Calculated results with some random noise added

We ran approximate HSE on hydrogen in an interstitial position neighboring substitutional fluorine on the oxygen site in cubic Y2O3 and found that its pair binding energy (> 0 is attractive) for neutral pair from neutral constituents is 4.13 eV.